Estimated by a model fitted to DFT

ML-predicted r²SCAN+rVV10 run on V3S(110) (I-42m)/TiTe2(0001) (P-3m1) junction finished: ideal work of separation = 1.32 J/m^2
ML-predicted r²SCAN+rVV10 run on Ta2C(10-10) (P-3m1)/TbAs(100) (Fm-3m) junction finished: ideal work of separation = 2.92 J/m^2
ML-predicted r²SCAN+rVV10 run on Rb2PtS2(013) (Immm)/CuAlSe2(110) (I-42d) junction finished: ideal work of separation = 0.62 J/m^2
ML-predicted r²SCAN+rVV10 run on Sr3GeO(100) (Pnma)/GdAlO3(100) (Pnma) junction finished: ideal work of separation = 0.9 J/m^2
ML-predicted r²SCAN+rVV10 run on Cmcm NbB(010) on I41md NbAs(101) finished: ideal work of separation = 3.89 J/m^2
ML-predicted r²SCAN+rVV10 run on ZrGe(110) (Pnma)/GaP(100) (F-43m) junction (remark: this method failed a lab check: work of separation) finished: ideal work of separation = 2.21 J/m^2
ML-predicted r²SCAN+rVV10 run on PtAl(100) (P213)/HfO2(001) (P42/nmc) junction (remark: this method failed a lab check: work of separation) finished: ideal work of separation = 1.8 J/m^2
ML-predicted r²SCAN+rVV10 run on Fm-3m Ir2P(111) on Fm-3m NaH(100) (remark: this method failed a lab check: work of separation) finished: ideal work of separation = 1.75 J/m^2
ML-predicted r²SCAN+rVV10 run on Sc5Si3(0001) (P63/mcm)/SrGa2Te4(010) (Cccm) junction (remark: this method failed a lab check: work of separation) finished: ideal work of separation = 1.62 J/m^2
ML-predicted r²SCAN+rVV10 run on TaB2(0001) (P6/mmm)/CaMg2N2(0001) (P-3m1) junction (remark: this method failed a lab check: work of separation) finished: ideal work of separation = 1.89 J/m^2
ML-predicted r²SCAN+rVV10 run on PtF4(010) (Fdd2)/Nd2O2Se(0001) (P-3m1) junction finished: ideal work of separation = 1.81 J/m^2
ML-predicted r²SCAN+rVV10 run on Pm-3m LuMg(110) on Pm-3m YAg(110) finished: ideal work of separation = 2.49 J/m^2
ML-predicted r²SCAN+rVV10 run on BN(0001) (P63/mmc)/K2SO4(100) (Pnma) junction finished: ideal work of separation = 0.23 J/m^2
ML-predicted r²SCAN+rVV10 run on TmAu(111) (Pm-3m)/SrN6(113) (Fddd) junction (remark: this method failed a lab check: work of separation) finished: ideal work of separation = 1.29 J/m^2
ML-predicted r²SCAN+rVV10 run on Na2Se(111) (Fm-3m)/AgBr(110) (Fm-3m) junction finished: ideal work of separation = 0.61 J/m^2
ML-predicted r²SCAN+rVV10 run on SrSn(010) (Cmcm)/CoSi2(111) (Fm-3m) junction finished: ideal work of separation = 1.45 J/m^2
ML-predicted r²SCAN+rVV10 run on BaCu2S2(001) (Pnma)/Li2Te(111) (Fm-3m) junction finished: ideal work of separation = 0.65 J/m^2
ML-predicted r²SCAN+rVV10 run on I4/mmm MoSi2(001) on Fm-3m LaH2(110) finished: ideal work of separation = 1.91 J/m^2
ML-predicted r²SCAN+rVV10 run on Y2C3(110) (I-43d)/ThCl4(101) (I41/amd) junction (remark: this method failed a lab check: work of separation) finished: ideal work of separation = 1.42 J/m^2
ML-predicted r²SCAN+rVV10 run on I-43d Cu15Si4(110) on R-3m LiPb(01-12) finished: ideal work of separation = 1.84 J/m^2
ML-predicted r²SCAN+rVV10 run on P63/mmc Hf(0001) on Pnma LaYO3(100) (remark: this method failed a lab check: work of separation) finished: ideal work of separation = 2.21 J/m^2
ML-predicted r²SCAN+rVV10 run on Mg-terminated aluminium diboride-structured MgB2(0001)–Sc(0001) interface (remark: this method has passed no lab check, and failed one on pairs that react) finished: ideal work of separation = 2.14 J/m^2
ML-predicted r²SCAN+rVV10 run on CoGa(110) (Pm-3m)/CaF2(110) (Fm-3m) junction (remark: this method failed a lab check: work of separation) finished: ideal work of separation = 0.61 J/m^2
ML-predicted r²SCAN+rVV10 run on CuAu(001) (P4/mmm)/Al(100) (Fm-3m) junction finished: ideal work of separation = 3.83 J/m^2
ML-predicted r²SCAN+rVV10 run on Fe3O4(100) (Fd-3m)/BaTiO3(110) (P4mm) junction (remark: this method failed a lab check: work of separation) finished: ideal work of separation = 1.52 J/m^2
ML-predicted r²SCAN+rVV10 run on M′-fergusonite-structured YTaO4(−111)–Pb(111) interface (remark: this method failed a lab check: a work of adhesion's change between two substrates) finished: ideal work of separation = 0.39 J/m^2
ML-predicted r²SCAN+rVV10 run on PdCoO2(01-15) (R-3m)/SrCuAs(0001) (P63/mmc) junction (remark: this method failed a lab check: work of separation) finished: ideal work of separation = 1.71 J/m^2
ML-predicted r²SCAN+rVV10 run on TiN(001) on CdF2(111) (fluorite structure) (remark: this method failed a lab check: a work of adhesion's change between two substrates) finished: ideal work of separation = 1.13 J/m^2
ML-predicted r²SCAN+rVV10 run on R-3c IrF3(10-14) on Fm-3m Rb2PtCl6(110) finished: ideal work of separation = 1.01 J/m^2
ML-predicted r²SCAN+rVV10 run on FeNi3(111) (Pm-3m)/YZn(111) (Pm-3m) junction finished: ideal work of separation = 3.35 J/m^2
ML-predicted r²SCAN+rVV10 run on MgAs4(100) (P41212)/TlCl(100) (Pm-3m) junction finished: ideal work of separation = 0.31 J/m^2
ML-predicted r²SCAN+rVV10 run on P-4m2 CdZnTe2(112) [zincblende (110)] on R-3m KSmS2(10-14) finished: ideal work of separation = 0.39 J/m^2